Estimates for ideal, clean interfaces

Formula & Functional & Remark & Work of separation [J/m²] \\
\hline
tetragonal Hf$_{2}$Si(211) on cubic Li$_{2}$AgSb(110) & estimated r2SCAN+rVV10 & this method failed a lab check: work of separation & 1.84 \\
cubic LaN(100) on orthorhombic CuSbS$_{2}$(001) & estimated r2SCAN+rVV10 & - & 1.12 \\
hexagonal Ti(0001) on tetragonal Bi$_{2}$O$_{2}$Se(103) & estimated r2SCAN+rVV10 & this method failed a lab check: work of separation & 3.84 \\
monoclinic ZrTe$_{3}$(001) on cubic NaBr(100) & estimated r2SCAN+rVV10 & this method failed a lab check: work of separation & 0.19 \\
D03-ordered Fe$_{3}$Al(100) on tetragonal TaO$_{2}$(100) & estimated r2SCAN+rVV10 & - & 2.05 \\
cementite-type Cr$_{3}$C(010) on hexagonal CuS(0001) & estimated r2SCAN+rVV10 & - & 4.08 \\
P63/mmc Zr3Al3C5(0001) on R-3m RbYS2(0001) & estimated r2SCAN+rVV10 & this method failed a lab check: work of separation & 0.38 \\
face-centered cubic Al(111) on cubic HoTl(100) & estimated r2SCAN+rVV10 & - & 2.25 \\